Approximate values from a learned model for real and hypothetical materials (not simulated directly).

With ML-r2SCAN, we obtain for ScAu on ZnTe(110) an interfacial energy σ of 0.0 J/m^2.